Q: What does ML-HSE06 give for ZnHg3Ti4O12 in Im-3?
A: The predicted smallest direct gap is 3.0 eV.